Calculated results with some random noise added

Formula; Space group; System; Functional; Remark; E(0/-2) − E_VBM [eV]
monoclinic HfO2; P21/c; 1NN complex of one N atom in place of a host O atom with La at a site normally held by Hf; approximate HSE06; "La_Hf–N_O(0) has rearranged away from the named sites; the host may rearrange around La_Hf–N_O(0)"; 2.72